Estimates, from a fitted model

For each compound: ML-estimated bandgap [eV]; ML-estimated formation enthalpy [eV/atom]; ML-estimated shear modulus [GPa]; ML-estimated low-frequency dielectric constant; ML-estimated optical dielectric constant
Al0.03Ga0.97P: 2.27, -0.53, 54, 11.1, 9.0
CuHg$_{3}$(SF$_{2}$)$_{2}$: 2.17, -1.1, 16, 14.3, 4.78
ZnTe0.9S0.1: 2.20, -0.64, 24, 10.2, 7.1
Li$_{3}$Y$_{3}$Te$_{6}$H$_{4}$O$_{20}$: 3.92, -1.9, 24, 11.6, 3.73
Pb$_{0.95}$Sr$_{0.05}$S (Fm$\bar{3}$m, cubic): 0.52, -0.58, 30, 216, 16.9
Cd$_{2}$B$_{2}$S$_{5}$: 3.03, -0.60, 17, 9.7, 5.2
Rb0.75K0.25EuS2: 1.83, -1.9, 19, 9.9, 4.93
Mn$_{0.52}$Zn$_{0.48}$GeN$_{2}$: 2.63, -0.40, 80, 10.6, 5.3
Cl$_{0.77}$CsI$_{0.23}$: 7.06, -2.2, 9, 6.7, 2.72
Ce$_{3}$Si$_{2}$O$_{4}$S$_{4}$Br: 2.97, -2.7, 35, 12.1, 4.28
InPS$_{3}$: 2.38, -0.49, 15, 14.8, 6.6
Bi0.3PbAs0.7O2F: 3.04, -1.6, 23, 35.0, 4.66
Sr$_{2}$Ga$_{2}$Se$_{5}$: 2.44, -1.5, 21, 11.6, 5.6
RbCe2Ag3Te5: 1.07, -1.0, 15, 15.2, 8.2
LiCo$_{0.2}$Cu$_{0.8}$F$_{3}$ (I4/mcm, tetragonal): 3.53, -2.4, 34, 7.9, 2.43
Ru$_{2}$FeGe$_{2}$S$_{7}$ (P$\bar{4}$2$_{1}$m, tetragonal): 0.88, -0.52, 34, 13.7, 10.7
EuZnGeSe4: 2.15, -1.1, 19, 11.1, 6.4
Cs$_{3}$Bi$_{1.68}$Sb$_{0.32}$Br$_{9}$: 2.52, -1.3, 7.2, 12.0, 4.23
LaV$_{0.82}$Nb$_{0.18}$O$_{4}$: 3.36, -3.2, 42, 14.1, 4.15
Zn$_{0.9}$Cd$_{0.1}$S: 3.39, -1.0, 30, 8.4, 5.1
FeAsO$_{0.1}$Se$_{0.9}$: 0.28, -0.38, 100, 29.8, 21.1
Cs4Al4Si19: 1.23, -0.10, 38, 14.1, 12.0
LuSbSr$_{2}$O$_{6}$: 4.09, -3.0, 78, 16.1, 3.65
Zn$_{0.2}$Cu$_{3.8}$O$_{3}$: 1.58, -0.74, 22, 8.0, 6.7